Estimated by a model fitted to DFT

Compound	System	Theory	Remark	-3/-5 charge-state transition energy above the VBM [eV]
monoclinic HfO2	Hf monovacancy next to a single As atom replacing O	ML-estimated HSE06	shallow levels aren't counted	3.93